{"formula": "cubic AlCoHfMn", "sg": "F4̄3m, #216", "xc": "ML-DFT-HSE06", "predicted band-gap energy [eV]": 0.00}
{"formula": "monoclinic Ni₃S₈V₂", "sg": "C2/c, #15", "xc": "ML-DFT-HSE06", "predicted band-gap energy [eV]": 0.91}
{"formula": "tetragonal Ag₈Li₄S₁₂Zr₃", "sg": "I4̄2m, #121", "xc": "ML-DD-RSH-CAM with spin-orbit coupling", "predicted band-gap energy [eV]": 3.22}
{"formula": "Ge3Si3AsC7", "sg": "P31c", "xc": "ML-DFT-HSE06", "predicted band-gap energy [eV]": 1.23}
{"formula": "hexagonal KLiSe", "sg": "P6₃/mmc, #194", "xc": "ML-G0W0 with spin-orbit coupling", "predicted band-gap energy [eV]": 4.28}
{"formula": "triclinic B₇Be₃N₇Te₃", "sg": "P1̄, #2", "xc": "ML-DFT-HSE06", "predicted band-gap energy [eV]": 1.85}
{"formula": "HoMnPS", "sg": "P21/m", "xc": "ML-G0W0 with spin-orbit coupling", "remark": "4f levels left out", "predicted band-gap energy [eV]": 1.12}
{"formula": "monoclinic AlLiSe₄Zn₂", "sg": "C2/m, #12", "xc": "ML-DFT-HSE06", "predicted band-gap energy [eV]": 2.78}
{"formula": "TiMo2N4", "sg": "Pbcn", "xc": "ML-DFT-HSE06", "predicted band-gap energy [eV]": 0.44}
{"formula": "trigonal AlCaMg₄N₆P", "sg": "P3₁, #144", "xc": "ML-DFT-HSE06", "predicted band-gap energy [eV]": 3.83}
{"formula": "trigonal CoCuSc", "sg": "P3m1, #156", "xc": "ML-DFT-HSE06", "predicted band-gap energy [eV]": 0.00}
{"formula": "triclinic TcB₂₆H₃₃C₁₃O₂", "sg": "P1̄, #2", "xc": "ML-DFT-HSE06", "predicted band-gap energy [eV]": 2.32}
{"formula": "hexagonal Ca₃Cu₃Ge₂Pt", "sg": "P6̄2m, #189", "xc": "ML-DFT-HSE06", "predicted band-gap energy [eV]": 0.00}
{"formula": "hexagonal Ge₂N₃Na", "sg": "P6₁, #169", "xc": "ML-DFT-HSE06", "predicted band-gap energy [eV]": 3.62}
{"formula": "Mo9NiSi6", "sg": "Cm", "xc": "ML-DFT-HSE06", "predicted band-gap energy [eV]": 0.00}
{"formula": "rhombohedral OSnTe₃", "sg": "R3̄, #148", "xc": "ML-DFT-HSE06", "predicted band-gap energy [eV]": 0.25}
{"formula": "trigonal BaF₆NaV", "sg": "P3̄1c, #163", "xc": "ML-DFT-HSE06", "predicted band-gap energy [eV]": 3.67}
{"formula": "cubic GaMn₂Si", "sg": "P2₁3, #198", "xc": "ML-DFT-HSE06", "predicted band-gap energy [eV]": 0.00}
{"formula": "orthorhombic MnMoO₈Ra₄", "sg": "Pnma, #62", "xc": "ML-DFT-HSE06", "predicted band-gap energy [eV]": 2.28}
{"formula": "tetragonal CaIn₄Se₃", "sg": "I4/mcm, #140", "xc": "ML-HSEsol", "predicted band-gap energy [eV]": 0.00}
{"formula": "Rb3LaIn6W3S3O21", "sg": "P-1", "xc": "ML-DFT-HSE06", "predicted band-gap energy [eV]": 2.77}
{"formula": "ZnCdSe2", "sg": "Pmc21", "xc": "ML-DFT-HSE06", "predicted band-gap energy [eV]": 1.91}
{"formula": "InBi3Te18Pd7Pt3", "sg": "Pm", "xc": "ML-DFT-HSE06", "predicted band-gap energy [eV]": 0.00}
{"formula": "tetragonal Hf₂La₂O₅Se₂", "sg": "I4/mmm, #139", "xc": "ML-DD-RSH-CAM with spin-orbit coupling", "predicted band-gap energy [eV]": 3.46}